Machine-learning estimates for known or invented materials (not calculations)

Task: estimate the ML-HSE06 result for monoclinic AgThAsO (P2_1, #4).
Answer: refractive index 3.31

Task: estimate the ML-HSE06, on the structure from r²SCAN+U, of the electrons alone, at long wavelengths result for monoclinic Na3FeB2O6 (P2_1/c, #14).
Answer: refractive index 1.67

Q: What does ML-r²SCANh, of the electrons alone, at long wavelengths give for tetragonal Zn2GeS4 (I-4, #82)?
A: The refractive index is 2.33.

Q: What does ML-HSE06 give for Na4MgWO6 (Fdd2)?
A: The refractive index is 1.77.

Task: estimate the ML-r²SCAN and HSE06 result for Rb2MgCuP2O8 (P1).
Answer: refractive index 1.552

Task: estimate the ML-r²SCAN and r²SCAN+rVV10 result for rhombohedral Be4Se3S (R3m, #160).
Answer: refractive index 2.33

Task: estimate the ML-r2SCAN result for orthorhombic MoMg2O5 (Cmcm, #63).
Answer: refractive index 2.00

Q: What does ML-r2SCAN give for Mg2Be3Si4SnAs10 (I-4)?
A: The refractive index is 3.14.